Estimated by a model fitted to DFT

ML-estimated r2SCAN+rVV10 run on R-3 Pd20Te7(11-20) on P63/mmc Ru(10-11) finished: work of separation = 3.6 J/m²
ML-estimated r2SCAN+rVV10 run on P6_3/mmc Nb4AlC3(0001) grown on Fm-3m AgCl(100) (remark: this method failed a lab check: work of separation) finished: work of separation = 2.5 J/m²
ML-estimated r2SCAN+rVV10 run on Im-3m Li(100) grown on P6_3/mmc ScAl3C3(10-12) (remark: this method failed a lab check: work of separation) finished: work of separation = 1.9 J/m²
ML-estimated r2SCAN+rVV10 run on R-3m PtCoO2(0001) grown on R-3m Sr3V2O8(01-12) (remark: this method failed a lab check: work of separation) finished: work of separation = 1.7 J/m²
ML-estimated r2SCAN+rVV10 run on Fm-3m LiCl(100) on P-4m2 HgCdTe2(112) [zincblende (110)] finished: work of separation = 0.2 J/m²
ML-estimated r2SCAN+rVV10 run on P4/mbm Hf3Ge2(100) grown on I4_122 CdAs2(110) (remark: this method failed a lab check: work of separation) finished: work of separation = 2.1 J/m²
ML-estimated r2SCAN+rVV10 run on Fm-3m Au(100) grown on C2/m AlNbO4(110) (remark: this method failed a lab check: work of separation) finished: work of separation = 0.7 J/m²
ML-estimated r2SCAN+rVV10 run on Pm-3m ScPt3(100) grown on Pm-3m TlCl(110) (remark: this method failed a lab check: work of separation) finished: work of separation = 1.1 J/m²
ML-estimated r2SCAN+rVV10 run on K(110)/WO2(100) (tugarinovite structure) (remark: this method has passed no lab check, and failed one on pairs that react) finished: work of separation = 0.8 J/m²
ML-estimated r2SCAN+rVV10 run on P63mc ZnS(10-10) [4H polytype] on Cmm2 V2MoO8(010) finished: work of separation = 0.9 J/m²
ML-estimated r2SCAN+rVV10 run on Pna2_1 BiInO3(110) grown on P-3m1 BaMg2P2(10-11) finished: work of separation = 1 J/m²
ML-estimated r2SCAN+rVV10 run on P4/mmm CuAu(101) grown on P4_2/mnm SnO2(110) (remark: this method failed a lab check: work of separation) finished: work of separation = 1.4 J/m²
ML-estimated r2SCAN+rVV10 run on I4/mmm NbGa3(001) grown on Pm-3m TiRe(111) finished: work of separation = 4.3 J/m²
ML-estimated r2SCAN+rVV10 run on Sb(0001) on Co-ended CoSi(111) (FeSi structure) (remark: this method has passed no lab check, and failed one on pairs that react) finished: work of separation = 1 J/m²
ML-estimated r2SCAN+rVV10 run on I4_1md TaP(001) grown on Fm-3m KF(100) (remark: this method failed a lab check: work of separation) finished: work of separation = 0.6 J/m²
ML-estimated r2SCAN+rVV10 run on P-42_1c Pd4Se(100) grown on Im-3m Ta(110) finished: work of separation = 5.1 J/m²
ML-estimated r2SCAN+rVV10 run on Li(110)/CeO2(110) (fluorite structure) (remark: this method failed a lab check: a work of adhesion's change between two substrates) finished: work of separation = 2.3 J/m²
ML-estimated r2SCAN+rVV10 run on Fm-3m K2O(110) on R-3m KYS2(10-14) finished: work of separation = 0.8 J/m²
ML-estimated r2SCAN+rVV10 run on Fd-3m LaRu2(111) grown on P6_3/mmc Pm(0001) finished: work of separation = 2.4 J/m²
ML-estimated r2SCAN+rVV10 run on Fd-3m LuIr2(100) grown on P4_132 Nb3Al2C(100) finished: work of separation = 4.5 J/m²
ML-estimated r2SCAN+rVV10 run on P4_2/mnm V8N(100) grown on Pm-3m RuAl(110) finished: work of separation = 6.1 J/m²
ML-estimated r2SCAN+rVV10 run on I4/mmm NbGa3(101) grown on P4/mmm PdHg(101) finished: work of separation = 2.4 J/m²
ML-estimated r2SCAN+rVV10 run on Fm-3m HoAs(100) on P63/mmc V2GaC(0001) finished: work of separation = 2.7 J/m²
ML-estimated r2SCAN+rVV10 run on I4/m Ti5Se4(100) on P63mc GaN(10-10) (remark: this method failed a lab check: work of separation) finished: work of separation = 0.7 J/m²
ML-estimated r2SCAN+rVV10 run on P6_3/m Ba4Ta2O9(10-10) grown on Immm RbO(001) finished: work of separation = 0.5 J/m²
ML-estimated r2SCAN+rVV10 run on P-6m2 MoP(10-11) grown on P4/mmm PdHg(101) finished: work of separation = 2.5 J/m²
ML-estimated r2SCAN+rVV10 run on Fm-3m Rb2S(110) grown on I-42d AgAlTe2(110) finished: work of separation = 0.6 J/m²
ML-estimated r2SCAN+rVV10 run on Fm-3m LuS(100) grown on Pm-3m ThRh3(100) finished: work of separation = 3.3 J/m²
ML-estimated r2SCAN+rVV10 run on P6/mmm YCu5(0001) on C2/m In2Ge2O7(010) (remark: this method failed a lab check: work of separation) finished: work of separation = 2.7 J/m²
ML-estimated r2SCAN+rVV10 run on I4_1/amd Sn(101) grown on I4/mmm MoSi2(101) finished: work of separation = 1.8 J/m²
ML-estimated r2SCAN+rVV10 run on Im-3m Na(110) grown on I4/mmm Bi2O2Te(103) (remark: this method failed a lab check: work of separation) finished: work of separation = 0.9 J/m²
ML-estimated r2SCAN+rVV10 run on Fm-3m Al(111) grown on C2/m BiSe2(100) (remark: this method failed a lab check: work of separation) finished: work of separation = 1.1 J/m²